Predictions of a model fitted to DFT for real and hypothetical materials (not calculations):

ML-r2SCAN meta-GGA run on Al₂Mg₂LaGe (No. 74) finished: incompressibility = 62 GPa
ML-r2SCAN+rVV10 with HSE06 band edges run on tetragonal neodymium oxytelluride (101) grown on tetragonal silver indium selenide (110) (remark: 4f levels left out) finished: valence band offset of Nd₂O₂Te with respect to AgInSe₂ = 0.44 eV